trigonal BaHf3Cd2Cl12 (P-31m, trigonal), at 300 K / ML-r2SCAN / phonon thermal conductivity of the isotopically pure crystal: 0.6 W/(m·K)
tetragonal Si4Te5Se3 (I-4, tetragonal), temperature: 300 / ML-r2SCAN+D4 / isotropic average of the lattice thermal conductivity tensor at room temperature without isotopic disorder (phonon Boltzmann equation, r2SCAN meta-GGA): 0.7 W/(m·K)
orthorhombic HfSn3O8 (Cmmm, orthorhombic) / ML-r2SCAN / isotropic average of the lattice thermal conductivity tensor at room temperature without isotopic disorder (phonon Boltzmann equation, r2SCAN meta-GGA): 32 W/(m·K)
triclinic BaNiP2O7 (barium nickel pyrophosphate) (P-1, triclinic), at 300 K / ML-r2SCAN+U / phonon thermal conductivity of the isotopically pure crystal: 2.1 W/(m·K)
tetragonal MgInGaGeN4 (I-4, tetragonal), temperature: 300 / ML-r2SCAN / isotropic average of the lattice thermal conductivity tensor at room temperature without isotopic disorder (phonon Boltzmann equation, r2SCAN meta-GGA): 59 W/(m·K)
Zn2AlSiPSe4 (P-4m2) / ML-r2SCAN / isotropic average of the lattice thermal conductivity tensor at room temperature without isotopic disorder (phonon Boltzmann equation, r2SCAN meta-GGA): 14 W/(m·K)
Sc2CuTiO6 (P21/c), at 300 K / ML-r2SCAN+U / phonon thermal conductivity of the isotopically pure crystal: 4 W/(m·K)
orthorhombic Ac3PO7 (Cmcm, orthorhombic) / ML-r2SCAN / isotropic average of the lattice thermal conductivity tensor at room temperature without isotopic disorder (phonon Boltzmann equation, r2SCAN meta-GGA): 2.2 W/(m·K)
orthorhombic GaSeCl (Pmn2_1, orthorhombic), temperature: 300 / ML-r2SCAN+rVV10 / isotropic average of the lattice thermal conductivity tensor at room temperature without isotopic disorder (phonon Boltzmann equation, r2SCAN meta-GGA): 2.5 W/(m·K)
orthorhombic YHfO2N (Pnma, orthorhombic), at 300 K / ML-r2SCAN / phonon thermal conductivity of the isotopically pure crystal: 5 W/(m·K)
trigonal Ba4MgNb3AlO14 (P321, trigonal), at 300 K / ML-r2SCAN / phonon thermal conductivity of the isotopically pure crystal: 4 W/(m·K)
trigonal MgIn2Se3 (P3m1, trigonal), temperature: 300 / ML-r2SCAN / isotropic average of the lattice thermal conductivity tensor at room temperature without isotopic disorder (phonon Boltzmann equation, r2SCAN meta-GGA): 7 W/(m·K)
orthorhombic BaY4S7 (Pmn2_1, orthorhombic), at 300 K / ML-r2SCAN / phonon thermal conductivity of the isotopically pure crystal: 1.3 W/(m·K)
monoclinic Zn2InRh3O8 (C2/c, monoclinic) / ML-r2SCAN / isotropic average of the lattice thermal conductivity tensor at room temperature without isotopic disorder (phonon Boltzmann equation, r2SCAN meta-GGA): 28 W/(m·K)
trigonal LiCaAlF6 (LiCAF) (P321, trigonal) / ML-r2SCAN+rVV10 / isotropic average of the lattice thermal conductivity tensor at room temperature without isotopic disorder (phonon Boltzmann equation, r2SCAN meta-GGA): 3 W/(m·K)
orthorhombic BaNdCuS3 (Cmcm, orthorhombic), at 300 K / ML-r2SCAN / phonon thermal conductivity of the isotopically pure crystal: 1.9 W/(m·K)
Cs2SrGeBr6 (Fm-3m), at 300 K / ML-r2SCAN+rVV10 / phonon thermal conductivity of the isotopically pure crystal: 0.4 W/(m·K)
C12H17ClN2OS (P-1), temperature: 300 / ML-r2SCAN+rVV10 / isotropic average of the lattice thermal conductivity tensor at room temperature without isotopic disorder (phonon Boltzmann equation, r2SCAN meta-GGA): 1.3 W/(m·K)
In2H6C5N2 (P-3m1) / ML-r2SCAN / isotropic average of the lattice thermal conductivity tensor at room temperature without isotopic disorder (phonon Boltzmann equation, r2SCAN meta-GGA): 2.4 W/(m·K)
orthorhombic In4S3 (Pnnm, orthorhombic), at 300 K / ML-r2SCAN+rVV10 / phonon thermal conductivity of the isotopically pure crystal: 0.8 W/(m·K)
orthorhombic RaHfSe3 (Pnma, orthorhombic), temperature: 300 / ML-r2SCAN+rVV10 / isotropic average of the lattice thermal conductivity tensor at room temperature without isotopic disorder (phonon Boltzmann equation, r2SCAN meta-GGA): 1.3 W/(m·K)
monoclinic Pb2CaO4(SO3) (P2_1, monoclinic), temperature: 300 / ML-r2SCAN / isotropic average of the lattice thermal conductivity tensor at room temperature without isotopic disorder (phonon Boltzmann equation, r2SCAN meta-GGA): 0.7 W/(m·K)
tetragonal Al16Si8Se7S (I-4, tetragonal), temperature: 300 / ML-r2SCAN / isotropic average of the lattice thermal conductivity tensor at room temperature without isotopic disorder (phonon Boltzmann equation, r2SCAN meta-GGA): 16 W/(m·K)
La3InO6 (Cmc21) / ML-r2SCAN / isotropic average of the lattice thermal conductivity tensor at room temperature without isotopic disorder (phonon Boltzmann equation, r2SCAN meta-GGA): 3.1 W/(m·K)